formula & method & remark & elastic modulus [GPa] \\
\hline
amorphous Si56Ba44 oxynitride with 37% N & ML-r2SCAN+rVV10 & a learned potential made the glass & 68 \\
amorphous Sn₀.₃₂Zr₀.₂₅Zn₀.₂₂Al₀.₂₁O₁.₆₇₅ & ML-r2SCAN+rVV10 & a learned potential made the glass & 128 \\
amorphous Ga₀.₃₂Si₀.₂₆Sn₀.₂₅Zr₀.₁₇O₁.₈₄ & ML-r2SCAN+rVV10 & a learned potential made the glass & 103 \\
amorphous Sn₀.₁₄Ge₀.₁₅Te₀.₃₈Se₀.₃₃ & ML-r2SCAN+rVV10 & a learned potential made the glass & 20.3 \\
amorphous silicon aluminum oxynitride (Al/(Si+Al) = 0.27, N/(N+O) = 0.26) & ML-r2SCAN+rVV10 & a learned potential made the glass & 125 \\
amorphous B₀.₅₅Si₀.₄₅O₁.₇₂₅ & ML-r2SCAN+rVV10 & a learned potential made the glass & 36.5 \\
amorphous Ge₀.₁₁Sb₀.₂₇P₀.₁₄Te₀.₄₈ & ML-r2SCAN+rVV10 & a learned potential made the glass & 24.1 \\
amorphous Si-H (8 at.% H, balance Si, ρ = 2.167 g/cm³) & ML-r2SCAN+rVV10 & a learned potential made the glass & 102 \\
amorphous Si₀.₁₈B₀.₄₅N₀.₂₄O₀.₁₃ (ρ = 3.004 g/cm³) & ML-r2SCAN+rVV10 & a learned potential made the glass & 318 \\
amorphous In62Te22Ge16 & ML-r2SCAN+rVV10 & a learned potential made the glass & 38.4 \\
amorphous Y₀.₄₃Sr₀.₃₇Ti₀.₂O₁.₄₁₅ & ML-r2SCAN+rVV10 & a learned potential made the glass & 81 \\
amorphous Ga51Pb49 oxide & ML-r2SCAN+rVV10 & a learned potential made the glass & 43.1 \\
amorphous hafnium zirconium aluminum lanthanum oxynitride (Zr/(Hf+Zr+Al+La) = 0.24, Al/(Hf+Zr+Al+La) = 0.23, La/(Hf+Zr+Al+La) = 0.16, N/(N+O) = 0.07) & ML-r2SCAN+rVV10 & a learned potential made the glass & 130 \\
amorphous aluminum silicon hafnium oxynitride (Si/(Al+Si+Hf) = 0.2, Hf/(Al+Si+Hf) = 0.19, N/(N+O) = 0.8) & ML-r2SCAN+rVV10 & a learned potential made the glass & 205 \\
amorphous silicon aluminum oxynitride (Al/(Si+Al) = 0.31, N/(N+O) = 0.34) & ML-r2SCAN+rVV10 & a learned potential made the glass & 145 \\
amorphous W64Sn29Sb7 oxide & ML-r2SCAN+rVV10 & a learned potential made the glass & 50.4 \\